All results below come from a machine-learned surrogate that estimates what the named method would give; none is a calculation or measurement. Some random noise has been added.

Here the dopant segregation energy (positive if the dopant prefers the semiconductor interior to every interface site) for a single Ta interstitial at the interface of Si(110) with an overlayer of YB12 (relaxed from COD 2310102) (remark: an idealized interface) is given by ML-DFT-r2SCAN as -2.0 eV.
The table lists the ML-DFT-r2SCAN relaxed work of separation (cost per unit area of detaching the film, with the impurity on the more favourable face) for Cd(0001) on MoSi2(110) with P at a coverage of 0.86 ML between them (remark: not checked against measurements) as 0.6 J/m2.
Modelling a vanadium interstitial defect next to Te substituting for O in bromellite (beryllium oxide) with ML-DFT-HSE06, one finds that the association energy (positive = bound) for neutral pair from neutral constituents is -0.25 eV.
Here the binding energy (positive if they attract) (between neutral defects) for a Ni–B defect pair (Niᵢ–B_Al) in zincblende AlAs is given by ML-DFT-HSE06 as 0.7 eV.
In the ML-DFT-HSE06 description of a vacancy–Mo defect pair (Va_Cd–Mo_Cd) in zinc-blende cadmium(II) telluride (No. 216), the pair binding energy (positive if bound) for neutral pair from neutral constituents is about 1.33 eV.
Here the relaxed film-substrate work of separation for BaO(001) coated with Co(0001), with B at a dose of 3.9e14 cm^-2 at the boundary (remark: this method failed a lab check: a work of adhesion's change between two substrates) is given by ML-r2SCAN+rVV10 as about 2.7 J/m2.
If you need the bulk-to-interface segregation energy for a-Sc0.9Hf0.1O1.55 on Si(100) with one As atom in place of a host Si atom at the interface (remark: an idealized interface; a learned potential made the glass), ML-DFT-r2SCAN gives -1.0 eV.
The relaxed work of separation (cost per unit area of detaching the film, with the impurity on the more favourable face) for a layer of Nb(110) on a substrate of YB-terminated YB2(11-21) with an amount of Mg equivalent to 0.17 ML sandwiched between them (remark: not checked against measurements), according to ML-DFT-r2SCAN, is 2.68 J/m2.
This section concerns the Re_Ge-Ru_i complex in zinc-blende SiGe (F-43m, #216, alloy in an ordered configuration), whose binding energy (positive if they attract) (between neutral defects) in ML-DFT-HSE06 is 1.9 eV.
[ML-DFT-HSE06] The binding energy E_b for neutral pair from neutral constituents (energy released on pairing) for the Zr–Co complex (Zr_Ge–Coᵢ) in diamond-cubic germanium is 1.74 eV.
[ML-DFT-r2SCAN] The relaxed work of adhesion for the Ta(110)-on-Ti-terminated Ti5Si3(0001) interface carrying 1.4e15 N atoms per square centimetre (remark: not checked against measurements) is 2.9 J/m2.
For reference, the ML-DFT-HSE06 binding energy Eb for neutral defects (positive if bound) for the silicon–zirconium complex (Si_O–Zr_Ti) in anatase TiO2 is -1.15 eV.
In this work, the attachment energy (one extra neutral interstitial joining a neutral cluster, positive if bound) for a complex of one vacancy and one Te on adjoining lattice sites in diamond cubic silicon after capturing the Ti_i defect at the ML-DFT-HSE06 level is 2.8 eV.
The interface segregation energy for the Yb/Si(111) interface with one Sc atom in an interstitial position (remark: an idealized interface), according to ML-DFT-r2SCAN, is -1.9 eV.
The interstitial trapping energy obtained with ML-DFT-HSE06 for a vacancy decorated with two Zn on adjacent substitutional sites in Si after capturing interstitial vanadium (remark: all defects neutral) is about 2.5 eV.
Question: For the selenium-iron pair (Se_O–Feᵢ) in ordered Hf₀.₅Zr₀.₅O₂ (Pc, an ordered alloy), what is the binding energy (positive if bound) for neutral defects in ML-DFT-HSE06? Answer: about 0.5 eV.
